Values estimated by a neural network for materials that may not exist (not calculations)

Task: estimate the ML-r2SCAN result for SeInGa$_{3}$ (space group #107).
Answer: C66 19 GPa

Task: estimate the ML-r2SCAN result for Ra$_{2}$CuO$_{3}$ (space group #71).
Answer: C66 34 GPa

Q: What does ML-r2SCAN give for Sc$_{3}$Zn$_{4}$Ga$_{2}$ (space group #12)?
A: The C66 is 71 GPa.

Task: estimate the ML-r²SCAN+U result for Bi$_{2}$Ti$_{4}$O$_{9}$ (space group #9).
Answer: C66 51 GPa